{"formula": "orthorhombic bismuth metasilicate (110)/bcc tungsten (111) interface", "xc": "ML-r2SCAN+rVV10", "shortest distance across [Å]": 1.94}
{"formula": "orthorhombic ditungsten carbide (010)/rhombohedral yttrium oxyfluoride (0001) interface", "xc": "ML-r2SCAN+rVV10", "shortest distance across [Å]": 2.16}